According to ML-DFT (r2SCAN), YMoAlC [P4/mmm] has a bulk modulus of 137 GPa.
At the ML-r2SCAN+rVV10 level, B2O3 [Fdd2] shows a bulk modulus of 18.6 GPa.
At the ML-DFT (r2SCAN) level, GeIr2O6 [Pmma] shows a bulk modulus of 275 GPa.
According to ML-DFT (r2SCAN), Ti20Nb3Co6W2 [P-4] has a bulk modulus of 151 GPa.
According to ML-DFT (r2SCAN), Gd9Ta12InMoO48 [Cm] has a bulk modulus of 157 GPa.
At the ML-r2SCAN+rVV10 level, InGa2B6Sb5As4 [Cm] shows a bulk modulus of 88 GPa.
According to ML-DFT (r2SCAN), LaCoRhP2 [P42/mmc] has a bulk modulus of 142 GPa.
According to ML-DFT (r2SCAN), LaMg2Pd4Zn [R-3m] has a bulk modulus of 88 GPa.
At the ML-r2SCAN+U level, Ce4MoO10 [R-3m] shows a bulk modulus of 191 GPa.
According to ML-DFT (r2SCAN), La12Al2Zn2InCu5 [C2/m] has a bulk modulus of 44.3 GPa.
At the ML-r2SCAN+rVV10 level, Cs2ZnTe2 [Ibam] shows a bulk modulus of 17.0 GPa.
At the ML-r2SCAN+rVV10 level, Ac6Sn2SbTe3Se4 [P4/mmm] shows a bulk modulus of 54 GPa.
At the ML-DFT (r2SCAN) level, Th3NpN6 [R-3] shows a bulk modulus of 159 GPa.
According to ML-DFT (r2SCAN), Ca3Zn2O5 [C2/m] has a bulk modulus of 129 GPa.
At the ML-DFT (r2SCAN) level, LiScRh2As2 [P-3m1] shows a bulk modulus of 127 GPa.
At the ML-DFT (r2SCAN) level, Sn3S4 [R-3] shows a bulk modulus of 25.6 GPa.